- Ag2AuRh3S6 in P-62m, #189: ML-DFT-r2SCAN elastic constant (C11) 154 GPa